Surrogate-model predictions for known or invented materials (not first-principles results)

Sr2Ca3O5 [Cm] by ML-r2SCAN+rVV10 (remark: without LO-TO splitting) → top zone-centre optical mode 488 1/cm
GeSn [Pc, monoclinic] by ML-HSEsol (remark: without LO-TO splitting) → top zone-centre optical mode 250 1/cm